O-terminated diamond(111) with an ErPt2 overlayer by ML-r²SCAN => interfacial energy -3.6 J/m²
β-Ga2O3(001) with a Lu3Si5 overlayer by ML-r²SCAN => interfacial energy -2.9 J/m²
Ta2Ni on AlP(110) by ML-r²SCAN => interfacial energy 0.9 J/m²
GaAs(110) with a NbN overlayer by ML-r²SCAN => interfacial energy 0.8 J/m²
InAs(001) with a NbGa3 overlayer by ML-r²SCAN => interfacial energy 1.1 J/m²
ZrSi on GaN(10-10) by ML-r²SCAN => interfacial energy 1.0 J/m²
AlGaN2(10-10) with a RuO2 overlayer by ML-r²SCAN => interfacial energy -0.3 J/m²
Ge(001) with a VPt2 overlayer by ML-r²SCAN => interfacial energy 0.5 J/m²
Zr5Si3 on InP(001) by ML-r²SCAN => interfacial energy -0.3 J/m²
Cd2SeTe(110) with a RhSi overlayer by ML-r²SCAN => interfacial energy 1.3 J/m²
Si(110) with a Ni overlayer by ML-r²SCAN => interfacial energy -1.5 J/m²
3C-SiC(001) with an AgZn overlayer by ML-r²SCAN => interfacial energy 1.7 J/m²
Ge(110) with an ErGa3 overlayer by ML-r²SCAN => interfacial energy 0.5 J/m²
K on Ge(110) by ML-r²SCAN => interfacial energy 0.2 J/m²
V3Si on InAlAs2(001) by ML-r²SCAN => interfacial energy 0.9 J/m²
AlP(110) with a C49-TiSi2 overlayer by ML-r²SCAN => interfacial energy 1.2 J/m²